Within ML-r2SCAN+rVV10 shifted to the HSE06 gap, Sr3AsSb in C2/c, no. 15 is found to have a direct absorption onset at α = 10 μm⁻¹ of 2.08 eV. lead gallium molybdenum oxide (PbGaMo2O8) in I-4, no. 82 was studied in ML-r2SCAN+U shifted to the HSE06 gap, where its direct absorption onset at α = 10 μm⁻¹ equals 2.22 eV. K3Na2Ni4PSe3O9 in P-1, no. 2 was studied in ML-r2SCAN shifted to the HSE06 gap, where its direct absorption onset at α = 10 μm⁻¹ equals 3.54 eV. Within ML-r2SCAN+U shifted to the HSE06 gap, Sr2TeF8 in C2/m, no. 12 is found to have a direct absorption onset at α = 10 μm⁻¹ of 5.33 eV. KCdBr2F in P21/m, no. 11 was studied in ML-r2SCAN+rVV10 shifted to the HSE06 gap, where its direct absorption onset at α = 10 μm⁻¹ equals 5.31 eV. Within ML-r2SCAN+rVV10 shifted to the HSE06 gap, FrKNa2Pu2F12 in P1, no. 1 is found to have a direct absorption onset at α = 10 μm⁻¹ of 6.83 eV. Within ML-r2SCAN shifted to the HSE06 gap + spin-orbit coupling, Pb2(SeO4)F2 in C2/c, no. 15 is found to have a direct absorption onset at α = 10 μm⁻¹ of 4.89 eV. Ce3AgGeTe7 in P63, no. 173 was studied in ML-r2SCAN shifted to the HSE06 gap, where its direct absorption onset at α = 10 μm⁻¹ equals 2.34 eV.